Machine-learning estimates for materials that may not exist (not simulated directly)

## SeTe$_{2}$ in P6$_{3}$mc, substitutional fluorine on the selenium site (F$_\text{Se}$)
ML-r²SCAN+rVV10 with HSE06 band edges results
remark: further charges may be stable
(0/+) charge transition level above the VBM: 0.77 eV

## CdMgTe$_{2}$ in Cm, substitutional aluminum on the magnesium site (Al$_\text{Mg}$)
ML-hybrid DFT (HSE06) results
remark: further charges may be stable
(0/+) charge transition level above the VBM: 2.37 eV

## La9Sn2GeAu3Se21 in P63, Br on Se's site
ML-DD-RSH-CAM results
remark: further charges may be stable
(0/+) charge transition level above the VBM: 1.89 eV

## Se$_{2}$TeY$_{2}$ in Immm, tellurium vacancy (V$_\text{Te}$)
ML-DD-RSH-CAM results
remark: further charges may be stable
(0/+) charge transition level above the VBM: 2.21 eV